# ML estimates for materials that may not exist

We ran ML-r2SCAN meta-GGA on a-Co0.49Mo0.19Al0.13B0.19 (remark: a learned potential made the glass) and found that its formation energy E_f is -0.02 eV per atom.
When N on O's site in Au3ScO6 (P-1) is calculated with ML-HSE06 hybrid DFT (remark: further charges may be stable), the (1-/0) level relative to the valence band maximum is 2.10 eV.
When an YZr gate on amorphous Al2O3 is calculated with ML-r2SCAN meta-GGA (remark: a learned potential made the glass; this method failed a lab check), the eWF is 3.44 eV.
We ran ML-r²SCAN+U on CaHgMn2O6 (P-1) and found that its bulk modulus B is 108 GPa.
We ran ML-r2SCAN meta-GGA on the (01-11) surface of Ca2SiO4 (P-3m1) and found that its surface energy per unit area is 1.06 J/m2.
When Mg2Ge(110) with a TmMg(110) overlayer is calculated with ML-r²SCAN+rVV10 (remark: this method failed a lab check), the separation work is 1.88 J/m2.
When glassy W0.51La0.49O2.265 is calculated with ML-r²SCAN with HSE06's shift (remark: a learned potential made the glass; this method failed a lab check), the estimated optical gap E_opt from Tauc extrapolation is 4.45 eV.
When a MgRu gate on amorphous HfSiO4 is calculated with ML-r2SCAN meta-GGA (remark: a learned potential made the glass; this method failed a lab check), the eWF is 3.73 eV.